Estimated by a model fitted to DFT

With estimated HSE06, we obtain for a hafnium-on-oxygen antisite neighboring hafnium-site titanium in monoclinic hafnia a pairing energy (Hf_O^6+ + Ti_Hf^0 ⇌ (Hf_O-Ti_Hf)^6+, energy released on pairing) of 1.19 eV.